Estimates from a network trained on simulations for known or invented materials (not calculations).

ML-r2SCAN+rVV10 run on RbTaOBr4 (space group No. 5) (remark: without LO-TO splitting) finished: highest zone-center phonon = 677 cm⁻¹
ML-r2SCAN meta-GGA run on a-SiO2 covered by crystalline AlRu (remark: a learned potential made the glass) finished: unrelaxed work of separation = 1.12 J/m²
ML-r2SCAN meta-GGA run on SiLu on amorphous SiO2 (remark: a learned potential made the glass; this method failed a lab check) finished: effective work function = 3.47 eV
ML-r2SCAN+rVV10 with HSE06 band edges run on orthorhombic ZnAs (010) on top of tetragonal AlInP2 (100) [zincblende (110)] finished: valence offset (film less substrate) = 0.75 eV
ML-r2SCAN meta-GGA run on Er2Rh6C (space group No. 123) finished: plasma frequency = 4.22 eV
ML-r2SCAN+rVV10 run on SnAsSe3 (space group No. 14) finished: electron effective mass = 0.53 electron masses
ML-r2SCAN meta-GGA run on KHfGe2Pb2O9 (space group No. 2) finished: static dielectric constant = 22.6
ML-r2SCAN meta-GGA run on amorphous silicon barium oxide (Si0.92Ba0.08O1.92) (remark: a learned potential made the glass) finished: static dielectric constant = 4.84
ML-r2SCAN+rVV10 run on Na2PbGeI3Cl3 (space group No. 12), (201) slab finished: surface energy = 0.20 J/m²
ML-r2SCAN+rVV10 run on C30H14NiF8O4 (space group No. 2) finished: hole mass = 10.2 m_e
an ML model of a learned potential run on amorphous GeTaSrON (24.7 at.% Ge, 6.9 at.% Ta, 4.7 at.% Sr, 48.4 at.% O and 15.3 at.% N) finished: density = 4.78 g/cm³
ML-r2SCAN+rVV10 with HSE06 band edges run on Sn(100) on Sr-ended SrSnO3(010) (orthorhombic perovskite structure) finished: electron barrier = 0.21 eV